Neural-network predictions for known or invented materials.

At the ML-r2SCAN+rVV10 level, I-42d SiO2(100) on R-3m LiRhO2(0001) (remark: this method failed a lab check) shows an interfacial work of separation of 1.41 J/m^2. At the ML-r2SCAN+rVV10 level, Ta(110) on a B₆As(101̄1) substrate (remark: this method failed a lab check) shows an interfacial work of separation of 4.50 J/m^2. According to ML-r2SCAN+rVV10, Fm-3m MgS(100) on Fd-3m Ca2Ta2O7(100), fit 2 (remark: this method failed a lab check) has an interfacial work of separation of 0.81 J/m^2. According to ML-r2SCAN+rVV10, LaYO₃(100) on a Sc₂O₃(100) substrate, coincidence cell 2 (remark: this method failed a lab check) has an interfacial work of separation of 1.92 J/m^2.